Rough figures, taken from calculations and perturbed at random

Formula; Case; Theory; Neutral complex dissociation energy [eV]
SiGe, ordered as zinc blende (the real alloy is random); Ga_Si-Sb_Si complex; approximate HSE06; 1.38